Estimates from a network trained on simulations (not first-principles results)

When HgRb2Te2 (space group Ibam, #72) is calculated with ML-r²SCAN+rVV10, the ΔE_f is -0.89 eV atom⁻¹.
We ran ML-OFR2 on Mg5AlSi2 (space group P-4m2) and found that its ΔE_f is -0.01 eV atom⁻¹.
When Ga3Sn2As4 (space group Pnma) is calculated with ML-r²SCAN+rVV10, the ΔE_f is -0.22 eV atom⁻¹.
When AgDyS2 (space group P-42_1m, #113) is calculated with ML-r²SCAN+rVV10, the ΔE_f is -1.58 eV atom⁻¹.
We ran ML-hybrid DFT (HSE06) on AgPS2 (space group P1, #1) and found that its ΔE_f is -0.20 eV atom⁻¹.
When Sc2GaSnSb2Ir2 (space group Cm, #8) is calculated with ML-DFT (r2SCAN), the ΔE_f is -0.72 eV atom⁻¹.
When Cu5Zn4Y (space group P4/mmm) is calculated with ML-DFT (r2SCAN), the ΔE_f is -0.16 eV atom⁻¹.
When Na3Sc2InS6 (space group C2/m) is calculated with ML-r²SCANh, the ΔE_f is -1.74 eV atom⁻¹.
When Ta2Hg3O2F12 (space group R-3m, #166) is calculated with ML-r²SCAN+rVV10, the ΔE_f is -2.64 eV atom⁻¹.
We ran ML-hybrid DFT (HSE06) on Pa2O5H2 (space group Cmmm, #65) and found that its ΔE_f is -2.83 eV atom⁻¹.
When Nb4Si (space group P2_1/m, #11) is calculated with ML-DFT (r2SCAN), the ΔE_f is -0.32 eV atom⁻¹.
We ran ML-DFT (r2SCAN) on PdPtMn6 (space group C2, #5) and found that its ΔE_f is -0.35 eV atom⁻¹.